Estimates for ideal, clean interfaces

ML-r2SCAN+rVV10 gives cubic LaSe(100)/cubic FeCo(110) a work per unit area to separate the interface into two free surfaces of 1.96 J/m².

ML-r2SCAN+rVV10 predicts that I4/mmm NbGa3(001) on I41md NbP(001) has a work per unit area to separate the interface into two free surfaces of 3.88 J/m².

ML-r2SCAN+rVV10 gives B-ended ScB2(11−21) (aluminium diboride type) covered by Nb(110) (remark: this method has passed no lab check, and failed one on pairs that react) a reversible work per unit area to separate the interface into two free surfaces of 4.94 J/m².

ML-r2SCAN+rVV10 gives Fm-3m SnF3(100) on Pm-3m BaZrO3(110) a work per unit area to separate the interface into two free surfaces of 1.3 J/m².

ML-r2SCAN+rVV10 gives cubic V3Sb(111)/face-centered cubic Rh(111) a work per unit area to separate the interface into two free surfaces of 5.29 J/m².

ML-r2SCAN+rVV10 predicts that B2 YbIn(111)/tetragonal CoSn2(110) has a work per unit area to separate the interface into two free surfaces of 2.57 J/m².

ML-r2SCAN+rVV10 predicts that orthorhombic Ta3S2(010)/orthorhombic Cr3C2(100) has a work per unit area to separate the interface into two free surfaces of 2 J/m².

ML-r2SCAN+rVV10 gives FeSi-type PdGa(110)/NaCl-type PaAs(100) a work per unit area to separate the interface into two free surfaces of 2.25 J/m².

ML-r2SCAN+rVV10 gives SnO2(100) (rutile type) covered by CuZn(110) (remark: this method failed a lab check: a work of adhesion's change between two substrates) a reversible work per unit area to separate the interface into two free surfaces of 1.22 J/m².

ML-r2SCAN+rVV10 predicts that cubic ZrRu(111)/orthorhombic AlInN2(100) [wurtzite (11-20)] (remark: this method failed a lab check: work of separation) has a work per unit area to separate the interface into two free surfaces of 3.47 J/m².

ML-r2SCAN+rVV10 gives tetragonal NbAs(001)/cubic ZnSe(100) (remark: this method failed a lab check: work of separation) a work per unit area to separate the interface into two free surfaces of 1.76 J/m².

ML-r2SCAN+rVV10 gives W-ended WC(0001) (tungsten carbide type) covered by Al(001) (remark: this method has passed no lab check, and failed one on pairs that react) a reversible work per unit area to separate the interface into two free surfaces of 4.21 J/m².

ML-r2SCAN+rVV10 gives P6222 NbGe2(0001) on Im-3m V(111) a work per unit area to separate the interface into two free surfaces of 4.24 J/m².

ML-r2SCAN+rVV10 gives face-centered cubic Al(100)/rhombohedral NaRhO2(10-14) (remark: this method failed a lab check: work of separation) a work per unit area to separate the interface into two free surfaces of 2.24 J/m².

ML-r2SCAN+rVV10 gives cubic FeCo(110)/tetragonal Ga2AsP(112) [zincblende (110)] (remark: this method failed a lab check: work of separation) a work per unit area to separate the interface into two free surfaces of 2.5 J/m².

ML-r2SCAN+rVV10 predicts that Fm-3m TiC(100) on I4/m Ga2Te5(121) (remark: this method failed a lab check: work of separation) has a work per unit area to separate the interface into two free surfaces of 0.66 J/m².

ML-r2SCAN+rVV10 predicts that R-3m As(0001) on R-3 YI3(0001) (remark: this method failed a lab check: work of separation) has a work per unit area to separate the interface into two free surfaces of 0.22 J/m².

ML-r2SCAN+rVV10 predicts that WC-type ZrTe(10-11)/cubic HoTl(110) has a work per unit area to separate the interface into two free surfaces of 2.15 J/m².

ML-r2SCAN+rVV10 gives orthorhombic RuB2(110)/orthorhombic La2TiO5(100) (remark: this method failed a lab check: work of separation) a work per unit area to separate the interface into two free surfaces of 2.08 J/m².

ML-r2SCAN+rVV10 gives cubic LaMg2(100)/hexagonal PdTe(10-11) a work per unit area to separate the interface into two free surfaces of 2.62 J/m².

ML-r2SCAN+rVV10 gives body-centered cubic Na(100)/cubic CrN(100) (remark: this method failed a lab check: work of separation) a work per unit area to separate the interface into two free surfaces of 0.97 J/m².

ML-r2SCAN+rVV10 gives Os(0001) on LiF(110) (rock salt structure) (remark: this method failed a lab check: a work of adhesion's change between two substrates) a reversible work per unit area to separate the interface into two free surfaces of 0.7 J/m².

ML-r2SCAN+rVV10 gives NiSi2(110) (fluorite type) covered by Tl(0001) (remark: this method has passed no lab check, and failed one on pairs that react) a reversible work per unit area to separate the interface into two free surfaces of 1.22 J/m².

ML-r2SCAN+rVV10 gives MgCu2-type ScNi2(111)/hexagonal Be(0001) a work per unit area to separate the interface into two free surfaces of 4.23 J/m².